Q: What does ML-HSE06+SOC give for In0.375Al0.625As0.5625Sb0.4375/In0.375Ga0.625As0.75Sb0.25 on GaAs0.6875Sb0.3125(001) (remark: this method failed a lab check)?
A: The electron barrier from the first layer into the second is -0.7 eV.

Task: estimate the ML-HSE06+SOC result for the Al₀.₆₂₅In₀.₃₇₅As/AlAs heterojunction on a (001) GaAs₀.₅Sb₀.₅ substrate (remark: this method failed a lab check).
Answer: electron barrier from the first layer into the second -0.1 eV

Task: estimate the ML-HSE06+SOC result for the ZnTe₀.₃₁₂₅S₀.₆₈₇₅/InP heterojunction on a (110) Ge substrate (remark: this method failed a lab check).
Answer: electron barrier from the first layer into the second -0.3 eV

Task: estimate the ML-HSE06+SOC result for the GaSb₀.₁₂₅As₀.₈₇₅/ZnS₀.₆₈₇₅Se₀.₀₆₂₅Te₀.₂₅ heterojunction on a (001) GaAs substrate (remark: this method failed a lab check).
Answer: electron barrier from the first layer into the second 0.2 eV

Task: estimate the ML-HSE06+SOC result for the Ga₀.₅In₀.₅As/In₀.₅₆₂₅Al₀.₁₂₅Ga₀.₃₁₂₅As heterojunction on a (001) In₀.₁₂₅Al₀.₈₇₅Sb substrate (remark: this method failed a lab check).
Answer: electron barrier from the first layer into the second 0.1 eV

Task: estimate the ML-HSE06+SOC result for the In₀.₀₆₂₅Al₀.₈₁₂₅Ga₀.₁₂₅As₀.₉₃₇₅Sb₀.₀₆₂₅/Zn₀.₄₃₇₅Cd₀.₄₃₇₅Mg₀.₁₂₅Se heterojunction on a (001) AlP substrate (remark: this method failed a lab check).
Answer: electron barrier from the first layer into the second -0.3 eV

Task: estimate the ML-HSE06+SOC result for the Ga₀.₆₈₇₅In₀.₃₁₂₅As/Ga₀.₃₁₂₅In₀.₆₈₇₅P heterojunction on a (001) GaAs substrate (remark: this method failed a lab check).
Answer: electron barrier from the first layer into the second 0.3 eV

Task: estimate the ML-HSE06+SOC result for the Ga₀.₈₇₅Al₀.₁₂₅Sb/Zn₀.₉₃₇₅Hg₀.₀₆₂₅Te heterojunction on a (001) In₀.₃₇₅Ga₀.₆₂₅Sb substrate (remark: this method failed a lab check).
Answer: electron barrier from the first layer into the second 0.5 eV